Properties predicted by machine learning

monoclinic K₃Na₂TlO₄ (space group P2₁/c, #14) was studied in ML-r2SCAN meta-GGA, where its hole effective mass m_p* equals 11.2 mₑ.

Within ML-r²SCAN+rVV10, monoclinic NaCdInI₂Cl₂ (space group C2/m, #12) is found to have a hole effective mass m_p* of 1.21 mₑ.

trigonal SrUZrS₆ (space group P3̄1c, #163) was studied in ML-r²SCAN+rVV10, where its hole effective mass m_p* equals 1.69 mₑ.

tetragonal Zr₃Ni₄Bi₄ (space group I4̄2m, #121) was studied in ML-r2SCAN meta-GGA, where its hole effective mass m_p* equals 0.72 mₑ.

triclinic NH₄HBrO₃Cl (space group P1̄, #2) was studied in ML-r²SCAN+rVV10, where its hole effective mass m_p* equals 6.3 mₑ.

Within ML-r2SCAN meta-GGA, orthorhombic K₂BiWS₄(PS₄) (space group Ibca, #73) is found to have a hole effective mass m_p* of 4.0 mₑ.

trigonal Mg₃Zn₈Al₆Ge₂N₁₆ (space group P3̄m1, #164) was studied in ML-r²SCAN, without spin-orbit coupling, averaged at 300 K, where its ⟨m_h*⟩ equals 1.90 mₑ.

Within ML-r²SCAN+rVV10, rhombohedral Si₈H₂Ni₂O₆ (space group R3m, #160) is found to have a hole effective mass m_p* of 1.10 mₑ.

Within ML-r²SCAN+rVV10, triclinic C₁₈H₁₉NO (space group P1̄, #2) is found to have a hole effective mass m_p* of 9.8 mₑ.

triclinic C₈H₁₆Mn₃N₆O₁₆ (space group P1̄, #2) was studied in ML-r²SCAN+U, where its hole effective mass m_p* equals 17.9 mₑ.

orthorhombic Al₂GeO₅ (space group Cmcm, #63) was studied in ML-r2SCAN meta-GGA, where its hole effective mass m_p* equals 1.76 mₑ.

Li2ZnTiO4 (space group P21) was studied in ML-r2SCAN meta-GGA, where its hole effective mass m_p* equals 4.1 mₑ.

Within ML-r²SCAN+rVV10, TlSrTeI (space group R3m) is found to have a hole effective mass m_p* of 0.68 mₑ.

Within ML-r²SCAN+rVV10, rhombohedral CdSb₄TeH₂₈C₂₀ (space group R3, #146) is found to have a hole effective mass m_p* of 4.3 mₑ.

Ba4P3 (space group Pbam) was studied in ML-r²SCAN+rVV10, where its hole effective mass m_p* equals 1.06 mₑ.

tetragonal Sr₂Sm₃N₃H₄ (space group I4/mmm, #139) was studied in ML-r²SCAN, averaged at 300 K, over all directions, where its ⟨m_h*⟩ equals 0.58 mₑ.